We used a machine-learned model to estimate what the named method would give for every value below; these are not calculations or measurements. Some random noise has been added.

Modelling Sr substituting for Si and the vanadium interstitial in adjacent positions in the SiGe (F-43m) lattice (remark: all defects neutral) with ML-predicted HSE06, one finds that the defect-defect binding energy is about 1.9 eV.
Property: pair binding strength (energy by which the neutral pair lies below its separate neutral constituents); system: the Mg-on-Ge substitution as a nearest neighbour of an interstitial Li atom in germanium; ML-predicted HSE06 value: about 1.5 eV.
The ML-predicted HSE06 number for the pair binding energy (neutral charge states, negative if unbound) of substitutional F on the Ge site directly beside one Sc atom in place of a host Si atom in SiGe, ordered as zinc blende (the real alloy is random) is about 3.5 eV.
For an extra C atom between lattice sites directly beside a single vanadium interstitial in SiGe, ordered as zinc blende (the real alloy is random), the binding energy (energy released when two neutral defects form a neutral pair) at the ML-predicted HSE06 level of theory is about 1.7 eV.
Question: For the N_i defect and one Cl atom in an interstitial position on neighbouring sites in germanium (remark: all defects neutral), what is the pair binding energy in ML-predicted HSE06? Answer: about 0.92 eV.
The ML-predicted HSE06 value of the defect-pair binding energy for the nearest-neighbour configuration of the Mn-on-Ge substitution and a single W atom replacing Si in SiGe (F-43m) (remark: all defects neutral) is about 1.81 eV.
The table lists the ML-predicted HSE06 binding energy (drop in energy from two distant neutral defects to one neutral pair) for an extra Ni atom between lattice sites and the Mn interstitial side by side in SiGe, ordered as zinc blende (the real alloy is random) as 1.1 eV.
Property: defect binding energy (pair and separate parts all uncharged, positive means bound); system: the W_i defect and In on the Ge sublattice side by side in SiGe, ordered as zinc blende (the real alloy is random); ML-predicted HSE06 value: about 2.0 eV.
For the pair stabilization energy (energy saved by combining two neutral defects into a neutral complex) of Si (Fd-3m) with a substitutional Au atom sitting right next to the C interstitial, ML-predicted HSE06 yields 1.07 eV.
Estimated defect-pair binding energy for the nearest-neighbour configuration of the La-on-Ge substitution and the Ta_Ge substitutional defect in Ge (remark: all defects neutral) (ML-predicted HSE06): 2.7 eV.
For Be occupying one Si site paired with the Ta_Ge substitutional defect at nearest-neighbour distance in SiGe, ordered as zinc blende (the real alloy is random), the pairing energy (isolated neutral defects minus neutral pair, positive if bound) expected from ML-predicted HSE06 is about 1.0 eV.
